Formula  Symmetry  System  Method  Remark  Result
NaCe3Ge8Pt4  Cmcm  -  ML-DFT (r2SCAN)  -  atomic volume 20.4 Å³ per atom
Ag8Ir2Zn  C2/m  -  ML-DFT (r2SCAN)  -  spectral reflectance R(λ) at 633 nm 65.9 %
HfTiCrN3  C2/m  -  ML-DFT (r2SCAN)  -  Im ε_inter at ħω = 3 eV 8.2
NiCN2 (nickel carbodiimide)  P63/mmc  absolute temperature 300 K  ML-DFT (r2SCAN)  -  percentage of the inverse lifetime of heat-carrying phonons due to four-phonon collisions 13.9
Sc2Zr5O13  R3  -  ML-DFT (r2SCAN)  -  electron DOS mass m_de 7.4 mₑ
Ca5MgIn2N6  P1  -  ML-r2SCAN shifted to the HSE06 gap  -  real part of the complex refractive index at 589 nm 2.66
TiAs3(PO4)6  R3  -  ML-r2SCAN+U shifted to the HSE06 gap  -  α_direct at λ = 589 nm 0.1 per μm
Ca2Cu6As5  I4/mmm  -  ML-DFT (r2SCAN)  -  Im ε_inter at ħω = 5 eV 8.19
NbRh  P4/mmm  -  ML-DFT (r2SCAN)  -  second-order elastic constant C13 181 GPa
InGa2MoO6  C2/c  -  ML-r2SCAN+U shifted to the HSE06 gap  -  threshold energy for direct absorption of 10 per micrometer 4.41 eV
SrLaAg2Si2  P-3m1  -  ML-DFT (r2SCAN)  -  Poisson's ratio σ 0.273
Ga7AlAs8  F-43m  O dopant on an As site, optimal growth conditions for forming the defect  ML-r2SCAN with HSE06 band edges  further charges may be stable  formation energy in the -1 charge state with the Fermi level at the valence band maximum 4.62 eV
Li6Ta2Pb2O11  C2  absolute temperature 300 K  ML-DFT (r2SCAN)  -  cutoff frequency for 90% of the phonon heat transport 225 1/cm
PrNiGe3  Cmm2  -  ML-DFT (r2SCAN)  -  atomic volume 18.8 Å³ per atom
Sr2SiRuO6  P21/c  absolute temperature 300 K  ML-r2SCAN+U  -  coherence contribution to lattice thermal conductivity in percent 14.4
MgSn4O5  R32  -  ML-r2SCANh  -  estimated lowest direct bandgap 2.26 eV
Ca2CrO2(AsO4)  P-1  -  ML-r2SCAN shifted to the HSE06 gap  -  threshold energy for direct absorption of 1 per micrometer 4.10 eV
Ti5NbFe4  P4/mmm  -  ML-DFT (r2SCAN)  -  bulk-to-shear modulus ratio 1.99
TiMn2Si2  I4/mmm  -  ML-DFT (r2SCAN)  -  minimum reflectance of the dip 46.8 %
Sr2MgSi2O7 (strontium magnesium disilicate)  P-421m  -  ML-DFT (r2SCAN)  -  m_dh* 11.1 mₑ
Ga2Te3  R3  -  ML-r2SCAN+rVV10 shifted to the HSE06 gap  -  n_o(589 nm) 3.77
C4H6O2Se2  P-1  -  ML-r2SCAN+rVV10 shifted to the HSE06 gap  -  Δn at 589 nm 0.40
double perovskite Ca2CrSbO6  -  absolute temperature 300 K  ML-r2SCAN+U  -  cutoff frequency for 50% of the phonon heat transport 83.4 1/cm
Ba2CaNi6Sb4As2O24  P-1  at 300 K  ML-r2SCAN+U  -  lattice thermal diffusivity 1.64 mm²/s